Calculated results with some random noise added

## bixbyite In2O3 (Ia-3), interstitial F paired with N substituting for O at nearest-neighbour distance
approximate HSE06 results
remark: N_O–F_i(+3) can rearrange into a lower defect; N_O–F_i(+3) is lower with its parts further apart; N_O–F_i(+1) can rearrange into a lower defect; the host may rearrange around N_O–F_i(+1); N_O–F_i can rearrange into a lower defect
+3/+1 level, VBM-referenced: 1.56 eV

## monoclinic Ga2O3, iron replacing a gallium atom beside beryllium at a gallium site
approximate HSE06 results
binding energy when E_F lies at the conduction band's bottom: -0.62 eV

## monoclinic ZrO2, interstitial F and a single N atom replacing O on neighbouring sites
approximate HSE06 results
remark: N_O–F_i(+3) can rearrange into a lower defect; the host may rearrange around N_O–F_i(+3); N_O–F_i can rearrange into a lower defect; F_i can rearrange into a lower defect
binding energy (attraction positive) for N_O(+4) + F_i(-1) → N_O–F_i(+3): 2.19 eV

## La2O3 (P-3m1), Sn migration by the interstitial mechanism, hexagonal, charge 0
approximate r2SCAN results
migration energy (within the (0 0 1) plane): 0.61 eV

## InGaZnO4 (P2/m), Ga-on-Zn substitution and substitutional W on the In site side by side, an ordered alloy
approximate HSE06 results
remark: Ga_Zn–W_In(+4) may not be converged; W_In(+3) may not be converged
pair binding energy (Ga_Zn(+1) + W_In(+3) → Ga_Zn–W_In(+4)): -0.49 eV

## Si2N2O (Cmc21), nearest-neighbor pair of a vacancy on the N site and a B_Si substitution
approximate HSE06 results
remark: B_Si–v_N can rearrange into a lower defect
location of ε(0/-2) above the valence band edge: 5.3 eV

## 4H-SiC, interstitial F as a nearest neighbour of the N-on-C substitution
approximate HSE06 results
E(+2/0) − E_VBM: 0.29 eV

## β-Si3N4, Hf_Si-V_N complex
approximate HSE06 results
energy lowering upon pairing, Hf_Si(0) + v_N(0) → Hf_Si–v_N(0): 2.43 eV

## Si-I, Sn atom occupying a Si site paired with a C_i interstitial
approximate HSE06 results
binding energy (attraction positive) for Sn_Si(0) + C_i(+1) → Sn_Si–C_i(+1): 0.59 eV

## low quartz (SiO2), Mg_Si-F_i complex
approximate HSE06 results
remark: Mg_Si–F_i can rearrange into a lower defect; F_i can rearrange into a lower defect
complex binding energy, Mg_Si(-1) + F_i(-1) → Mg_Si–F_i(-2): 1.1 eV

## w-AlN, complex of one Ca atom in place of a host Al atom and a single Ca atom replacing Al at nearest-neighbour separation
approximate HSE06 results
energy of the -1/-2 transition above the valence band top: 1.57 eV

## zircon, ZrSiO4, P(i) carrying total charge +5
approximate HSE06 results
remark: r2SCAN's barrier changed by -0.30 eV from the smaller supercell to the larger, so it may not be converged in the cell's size; In r2SCAN a form with the displaced host atom further from the guest, or the host further rearranged, lies up to 0.6 eV below the lowest compact form
migration barrier (along [0 0 1]): 1.33 eV

## BN (F-43m), mobile interstitial Br in the -1 charge state, zinc-blende
approximate r2SCAN results
kinetic barrier to long-range diffusion (in all three dimensions): 4.18 eV

## wurtzite GaN, nearest-neighbor pair of Zn at a Ga site and substitutional Be on the Ga sublattice
approximate HSE06 results
remark: the host may rearrange around Be_Ga–Zn_Ga(+1)
binding energy for Be_Ga(0) + Zn_Ga(0) + h⁺ → Be_Ga–Zn_Ga(+1): 0.81 eV

## hafnon (HfSiO4), complex of F substituting for O and a missing O atom
approximate HSE06 results
binding energy (positive if they attract) (F_O(+1) + v_O(+2) → F_O–v_O(+3)): -0.39 eV

## diamond, B on C's site next to Sn on C's site
approximate HSE06 results
complex binding energy, B_C(-1) + Sn_C(0) + 2 h⁺ → B_C–Sn_C(+1): 2.65 eV

## HfZrO4 (Pc), F on the O site paired with a Ga_Hf substitution, an ordered alloy
approximate HSE06 results
pair binding energy (F_O(+1) + Ga_Hf(0) → F_O–Ga_Hf(+1)): 0.55 eV

## m-HfO2, vacancy left by a missing O atom immediately neighbouring W on the Hf sublattice
approximate HSE06 results
remark: some electrons of W_Hf–v_O(-3) may be the host's own
association energy for W_Hf(-1) + v_O(-2) → W_Hf–v_O(-3): 2.49 eV

## zinc-blende ZnSe (F-43m), Zn vacancy directly beside a vacancy left by a missing Zn atom
approximate HSE06 results
remark: v_Zn–v_Zn(0) can rearrange into a lower defect; the host may rearrange around v_Zn–v_Zn(0); v_Zn–v_Zn can rearrange into a lower defect
binding energy, neutral complex from neutral partners: 0.91 eV

## zinc-blende GaAs, Mg_Ga-V_As complex
approximate HSE06 results
remark: v_As can rearrange into a lower defect
binding energy of the complex formed via Mg_Ga(-1) + v_As(+3) → Mg_Ga–v_As(+2): 0.63 eV

## B4 ZnO, Si occupying one Zn site adjacent to substitutional Al on the Zn site
approximate HSE06 results
binding energy (positive if they attract) (Fermi level at the conduction band's bottom): -0.96 eV

## 3C-GaP, 1NN complex of the Mg_Ga substitutional defect with a single Ga vacancy
approximate HSE06 results
remark: Mg_Ga–v_Ga can rearrange into a lower defect; v_Ga can rearrange into a lower defect
pair binding energy at total charge -3: -0.26 eV

## 2H-WSe2, nearest-neighbour pair of the H interstitial and the W vacancy
approximate HSE06 results
binding energy (positive if they attract) (v_W(-2) + H_i(0) → v_W–H_i(-2)): 1.95 eV

## tetragonal SrTiO3, complex of a vacancy on the Sr site and a missing Sr atom
approximate HSE06 results
remark: sensitive to the host's soft mode; the perfect host can distort, which the reference lacks; the host may rearrange around v_Sr–v_Sr(-1); the host may rearrange around v_Sr(0)
pair binding energy at total charge -1: 1.03 eV